These calculated values have been blurred a little, so none is exact

Within approximate HSE06 hybrid DFT, a N–P defect pair (N(O)–P(Si)) in zircon (ZrSiO4) (remark: N_O–P_Si(+6) may not be converged; N_O–P_Si(+5) may not be converged; the host may rearrange around N_O–P_Si(+5)) is found to have a (5+/6+) charge transition level above the VBM of 0.47 eV.